Ni alloyed with S (T = 450 K) was studied in ML-r2SCAN, where its free energy of segregation to grain boundaries equals -1.3 eV.
Ni alloyed with O (T = 850 K) was studied in ML-r2SCAN, where its free energy of segregation to grain boundaries equals -1.3 eV.
Rh alloyed with S (T = 600 K) was studied in ML-r2SCAN, where its free energy of segregation to grain boundaries equals -1.6 eV.
N in an hcp Co matrix (T = 550 K) was studied in ML-r2SCAN, where its free energy of segregation to grain boundaries equals -0.5 eV.
Cu alloyed with Rh (T = 700 K) was studied in ML-r2SCAN, where its free energy of segregation to grain boundaries equals -0.1 eV.
Within ML-r2SCAN, Pd alloyed with Ir (T = 600 K) is found to have a free energy of segregation to grain boundaries of -0.1 eV.
Li in Co at 800 K was studied in ML-r2SCAN, where its free energy of segregation to grain boundaries equals -0.2 eV.
Within ML-r2SCAN, Mo alloyed with F (T = 850 K) is found to have a free energy of segregation to grain boundaries of -2.6 eV.